CrB2/ZnS(001)
functional: ML-r²SCAN with HSE06 band edges
remark: this method failed a lab check
n-type Schottky barrier height: 1.24 eV

ZrNi3/O-terminated diamond(111)
functional: ML-r²SCAN with HSE06 band edges
remark: this method failed a lab check
n-type Schottky barrier height: 4.02 eV

Nb3Pb on ZnO(000-1)
functional: ML-r²SCAN with HSE06 band edges
remark: this method failed a lab check
n-type Schottky barrier height: 0.30 eV

AuZn on ZnO(000-1)
functional: ML-r²SCAN with HSE06 band edges
remark: this method failed a lab check
n-type Schottky barrier height: 0.18 eV

CaBi2/c-BN(001)
functional: ML-r²SCAN with HSE06 band edges
remark: this method failed a lab check
n-type Schottky barrier height: 3.28 eV

IrGa/CdSe(000-1)
functional: ML-r²SCAN with HSE06 band edges
remark: this method failed a lab check
n-type Schottky barrier height: 0.11 eV

MgCu2/Ge(111)
functional: ML-r²SCAN with HSE06 band edges
remark: this method failed a lab check
n-type Schottky barrier height: 0.52 eV

ZrMo2/4H-SiC(000-1)
functional: ML-r²SCAN with HSE06 band edges
remark: this method failed a lab check
n-type Schottky barrier height: 1.63 eV

Nb6C5/InGaAs2(001)
functional: ML-r²SCAN with HSE06 band edges
remark: this method failed a lab check
n-type Schottky barrier height: -0.18 eV

HfAl3 on 6H-SiC(000-1)
functional: ML-r²SCAN with HSE06 band edges
remark: this method failed a lab check
n-type Schottky barrier height: 2.10 eV

HfOs/Ga2AsP(110)
functional: ML-r²SCAN with HSE06 band edges
remark: this method failed a lab check
n-type Schottky barrier height: 0.86 eV

CaSn3/Si(111), with segregated Sn
functional: ML-r²SCAN with HSE06 band edges
remark: this method failed a lab check
n-type Schottky barrier height: 0.49 eV

TiSe/AlSb(001)
functional: ML-r²SCAN with HSE06 band edges
remark: this method failed a lab check
n-type Schottky barrier height: 1.25 eV

MoIr3/6H-SiC(000-1)
functional: ML-r²SCAN with HSE06 band edges
remark: this method failed a lab check
n-type Schottky barrier height: 0.88 eV

TiZn2/3C-SiC(100)
functional: ML-r²SCAN with HSE06 band edges
remark: this method failed a lab check
n-type Schottky barrier height: 0.28 eV

ScPd3/diamond(110)
functional: ML-r²SCAN with HSE06 band edges
remark: this method failed a lab check
n-type Schottky barrier height: 4.18 eV

WRh3/diamond(100)
functional: ML-r²SCAN with HSE06 band edges
remark: this method failed a lab check
n-type Schottky barrier height: 4.39 eV

MnSi/O-terminated diamond(100)
functional: ML-r²SCAN with HSE06 band edges
remark: this method failed a lab check
n-type Schottky barrier height: 3.03 eV

Hf2Pd on GaN(10-10)
functional: ML-r²SCAN with HSE06 band edges
remark: this method failed a lab check
n-type Schottky barrier height: 0.63 eV

Au5Sn on InGaP2(001)
functional: ML-r²SCAN with HSE06 band edges
remark: this method failed a lab check
n-type Schottky barrier height: 1.01 eV

CuGa2/GaN(000-1)
functional: ML-r²SCAN with HSE06 band edges
remark: this method failed a lab check
n-type Schottky barrier height: 0.68 eV

TaRu/diamond(100)
functional: ML-r²SCAN with HSE06 band edges
remark: this method failed a lab check
n-type Schottky barrier height: 4.16 eV

Sc5Si3/Si(111), with segregated As
functional: ML-r²SCAN with HSE06 band edges
remark: this method failed a lab check
n-type Schottky barrier height: 0.23 eV

V2C/AlGaN2(0001)
functional: ML-r²SCAN with HSE06 band edges
remark: this method failed a lab check
n-type Schottky barrier height: 1.03 eV

LaGe on InAlP2(001)
functional: ML-r²SCAN with HSE06 band edges
remark: this method failed a lab check
n-type Schottky barrier height: 0.79 eV

Ir2P/ZnS(001)
functional: ML-r²SCAN with HSE06 band edges
remark: this method failed a lab check
n-type Schottky barrier height: 1.42 eV

Sn on H-terminated diamond(001)
functional: ML-r²SCAN with HSE06 band edges
remark: this method failed a lab check
n-type Schottky barrier height: 4.91 eV

ZrAl3/4H-SiC(000-1)
functional: ML-r²SCAN with HSE06 band edges
remark: this method failed a lab check
n-type Schottky barrier height: 2.33 eV

Ca5Si3/AlGaAs2(001)
functional: ML-r²SCAN with HSE06 band edges
remark: this method failed a lab check
n-type Schottky barrier height: 0.78 eV

Ca3Au/Si(111)
functional: ML-r²SCAN with HSE06 band edges
remark: this method failed a lab check
n-type Schottky barrier height: 0.40 eV

Au3In/Ge(111)
functional: ML-r²SCAN with HSE06 band edges
remark: this method failed a lab check
n-type Schottky barrier height: 0.71 eV

V5Si3/β-Ga2O3(001)
functional: ML-r²SCAN with HSE06 band edges
remark: this method failed a lab check
n-type Schottky barrier height: 0.18 eV